{"compound": "ZnV3O(PO4)3", "space_group": "C2/c", "method": "ML-r²SCAN+U", "shear modulus [GPa]": 61}
{"compound": "AlSb0.3125As0.6875/In0.3125Ga0.6875As0.9375P0.0625 heterostructure on a (001) GaAs substrate", "method": "ML-HSE06 + spin-orbit coupling", "remark": "this method failed a lab check", "electron barrier from the first layer into the second [eV]": -0.30}
{"compound": "Ta2WNi9", "space_group": "I4/mmm", "method": "ML-DFT-r2SCAN", "formation energy [eV/atom]": -0.20}
{"compound": "1L WSe2 with an a-Al0.8B0.2O0.91N0.39 overlayer", "method": "ML-r²SCAN with hybrid band edges", "remark": "a learned potential made the glass; this method failed a lab check", "electron barrier [eV]": 1.44}
{"compound": "amorphous 84TeO2-16ZnO (mol%)", "method": "ML-r²SCAN with HSE06's shift", "remark": "a learned potential made the glass; this method failed a lab check", "predicted Tauc gap [eV]": 3.63}
{"compound": "Zn2Cr3CuP3", "space_group": "P-62m", "method": "ML-DFT-PBEsol", "shear modulus [GPa]": 63}
{"compound": "amorphous 32.5Al2O3-53ZrO2-14.6BaO (mol%)", "method": "ML-r²SCAN+rVV10", "remark": "a learned potential made the glass", "Young's modulus [GPa]": 117}
{"compound": "Ga2O3(100) (β-gallia type) covered by Cr(110)", "method": "ML-r²SCAN+rVV10 with HSE06 band edges", "electron barrier [eV]": 0.16}